Al2Si4O11 in P-1 by ML-r2SCAN+rVV10 => εs 4.8
KPuO5C in P21/m by ML-r2SCAN+U and HSE06 => εs 7
VTa2P3O15 in R3m by ML-r²SCAN => εs 17
InGa3S4 in P3m1 by ML-r2SCAN and r2SCAN+rVV10 => εs 9